## PdBi2 on Si(110), with segregated P
ML-r2SCAN with HSE06 band edges results
remark: this method failed a lab check
ΦBn: 0.47 eV

## AuBa₂N in Cmcm, no. 63, (011) slab
ML-DFT-r2SCAN results
surface formation energy: 0.39 J/m2

## rhombohedral titanium(III) oxide (112̄0)/tetragonal AlGaAs₂(100) [zincblende (110)] junction
ML-r2SCAN+rVV10 results
remark: this method failed a lab check
ideal work of separation: 1.14 J/m2

## Ga₉Ag₂Sr₃ in Immm, no. 71
ML-DFT-r2SCAN results
predicted energy band gap: 0.00 eV

## TlTa₂SbS₃ in I4̄m2, no. 119, (110) slab
ML-r2SCAN+rVV10 results
vacuum work function: 4.25 eV

## CaSrSi in Pnma, no. 62, (101) slab, from the bulk band edges
ML-DFT-r2SCAN results
ionization energy: 2.86 eV

## amorphous W–Al–Sr (45 at.% W, 34 at.% Al and 21 at.% Sr)
ML-DFT-r2SCAN results
remark: a learned potential made the glass
mass density: 8.05 g/cc

## amorphous La₀.₃₉Si₀.₃₁Ta₀.₁₉Al₀.₁₁Ox
ML-DFT-r2SCAN results
remark: a learned potential made the glass
formation energy: -3.31 eV/atom

## Os₂SiS₃ in P1̄, no. 2
ML-r2SCAN+rVV10 results
shear modulus: 118 GPa

## Tl6AgPa6S19Cl5 in P21/m
ML-r2SCAN+rVV10 results
B0: 29.4 GPa

## Ni₈CoTiSc₄P₇ in P3̄m1, no. 164
ML-DFT-r2SCAN results
formation enthalpy: -1.05 eV/atom

## tetragonal titanium aluminide (110)/cubic cadmium sulfide (100) junction, lattice match 2
ML-r2SCAN+rVV10 results
remark: this method failed a lab check
ideal work of separation: 2.05 J/m2

## C49 zirconium disilicide (001)/cubic copper tantalum selenide (110) junction
ML-r2SCAN+rVV10 results
remark: this method failed a lab check
ideal work of separation: 1.04 J/m2

## Ag2InBS4 in P21
ML-DFT-HSE06 results
electronic contribution to the dielectric constant: 6.07

## AlAgSeS in Cc, no. 9, N at the S position (N_S)
ML-DD-RSH-CAM results
remark: further charges may be stable
acceptor level (0/-1) above Ev: 0.89 eV

## In₃SeS₆ in P2₁/m, no. 11, (201̄) slab
ML-r2SCAN+rVV10 results
surface formation energy: 0.27 J/m2

## silver indium oxide in R3̄m, no. 166, at T = 300 K
ML-DFT-r2SCAN results
κ_lat without phonon-isotope scattering: 21.6 W/(m·K)

## CuNi₃ in Pmm2, no. 25, (100) slab
ML-DFT-r2SCAN results
vacuum work function: 4.89 eV

## amorphous Nb–Si–Sb (51 at.% Nb, 15 at.% Si and 34 at.% Sb)
ML-r2SCAN with HSE06's shift results
remark: a learned potential made the glass; this method failed a lab check
predicted optical band gap Eg from the Tauc plot: 2.21 eV

## Mg₂BaN₂ in Pnma, no. 62, (121) slab
ML-DFT-r2SCAN results
ionization energy: 2.61 eV

## amorphous Si₀.₅₈La₀.₃₁Ga₀.₁₁Ox
ML-r2SCAN+rVV10 results
remark: a learned potential made the glass
mass density: 4.01 g/cc

## Er₄P₈Ru₇W in R3̄m, no. 166
ML-DFT-r2SCAN results
B0: 181 GPa

## Mo₃Si₂O₁₃ in R3̄, no. 148
ML-DFT-r2SCAN results
shear modulus: 31.1 GPa

## yttrium(0001)/zirconium silicate (101) interface
ML-r2SCAN+rVV10 with HSE06 band edges results
ΦBn: 1.61 eV